a B1 Gd1 Ni2 Rh2(001) slab (Cmm2) was studied in ML-RPBE, where its adsorption energy of H by RPBE equals -0.69 eV.

Within ML-r2SCAN, Ca1 H5 Sc1 (C2/c) is found to have an energy of formation of -0.60 eV/atom.

an As2 La2 Y1(111) slab (P4/mbm) was studied in ML-r²SCAN+rVV10, where its surface energy equals 1.12 J/m2.

Interstitial F in K3LiMgP14 (P1) was studied in an ML model of the study of a defect (r²SCAN+rVV10, against HSE06's band edges) (remark: further charges may be stable), where its defect's formation energy in mid-gap, under the growth that favours it equals 1.10 eV.

Within ML-HSE06, C15H13ClNO2PSe (P-1) is found to have an estimated band gap of 3.84 eV.

Within ML-r2SCAN, Rh1 S6 Sc3 (P-3) is found to have a mean electron mass of 1.34 m_e.

Within ML-r²SCAN+rVV10, a B2 Se4 Zn1(213) slab (I-4) (from the bulk band edges) is found to have an ionization energy of 6.06 eV.

Within ML-r2SCAN, a neutral Pt vacancy in PtCuAl4 (P4/mmm) (Pt-rich) is found to have a defect formation energy of 3.92 eV.

Al3W on amorphous Al2O3 was studied in ML-r2SCAN (remark: a learned potential made the glass), where its unrelaxed work of separation equals 1.49 J/m².

PtZn on CdS(0001) was studied in ML-r²SCAN with HSE06 band edges (remark: this method failed a lab check), where its electron barrier equals 0.32 eV.

Within ML-r²SCAN+rVV10, a Br1 Eu1 Yb1(0001) slab (P-3m1) is found to have a work function of 3.49 eV.

Within ML-r²SCAN+rVV10 with HSE06 band edges, KSnAs (10-10) (P63mc) covered by KCl (100) (Fm-3m) is found to have a valence offset (film less substrate) of -4.76 eV.

a C1 Ga1 Zr6(01-12) slab (R-3) was studied in ML-r2SCAN, where its surface energy equals 1.73 J/m2.

S4 Si1 W1 (P-3m1) (evaluated at temperature T = 300 K) was studied in ML-r²SCAN+rVV10, where its isotopically pure lattice thermal conductivity equals 72 W/(m K).

Ge_i diffusion in Ge1 O6 Pa2 (C2/c) (ion charge: 2, path: the easiest) was studied in ML-r²SCAN on a learned potential's paths, where its migration barrier equals 0.69 eV.

Within ML-r2SCAN, a-SiO2/(Mo,B)O_x/a-HfO2 (Mo:B = 75:25 in the interlayer) (remark: a learned potential made the glass; this method failed a lab check; the HfO2 is largely crystalline) is found to have a threshold shift of -0.229 V.